Machine-learned estimates follow: all values approximate what the named method would give, and none is a calculation or measurement. Some random noise has been added.

If you need the complex binding energy (neutral defects, energy cost of separating the pair) for C on Sb's site next to Ta on Ga's site in zinc-blende GaSb (F-43m), ML-predicted HSE06 hybrid DFT gives 2.0 eV.
If ML-predicted HSE06 hybrid DFT is used for a vacancy of N next to interstitial Ta in beta-Si3N4 (P63/m), the resulting E_b (neutral pair from neutral constituents, positive = bound) is 3.6 eV.
The short answer is that the ML-predicted HSE06 hybrid DFT Eb for neutral pair from neutral constituents (isolated defects minus complex) for an Ag(i)-V(Ga) pair in zinc-blende GaP is about 4.6 eV.
Estimated association energy for neutral defects (positive means attraction) for the Sc(i)-Sb(O) complex in rhombohedral perovskite LaAlO3 (ML-predicted HSE06 hybrid DFT): 4.74 eV.
When a defect pair of interstitial Pd and Ga substituting for Sc in cubic Sc2O3 is treated with ML-predicted HSE06 hybrid DFT, the binding energy for neutral pair from neutral constituents (isolated defects minus complex) is about 1.9 eV.
Based on ML-predicted HSE06 hybrid DFT, the binding energy (neutral pair from neutral constituents, isolated defects minus complex) for the Cu(Cd)-Si(Te) complex in cubic cadmium telluride is estimated at about 0.3 eV.
What does ML-predicted HSE06 hybrid DFT give for the complex binding energy (energy cost of separating the pair) for neutral defects of Ta on Mo's site next to interstitial Co in 2H-MoS2 (P63/mmc)? 1.0 eV.
For reference, the ML-predicted HSE06 hybrid DFT binding energy (positive if they attract) (between neutral defects) for the complex formed by an interstitial vanadium atom and a Zr substitutional on Si in 4H-silicon carbide (P6_3mc) is 0.6 eV.
If you need the complex binding energy (neutral defects, positive means attraction) for a defect pair of a Cu vacancy and substitutional Be on the Cu site (V_{Cu}–Be_{Cu}) in cuprite (dicopper oxide), ML-predicted HSE06 hybrid DFT gives about 2.3 eV.
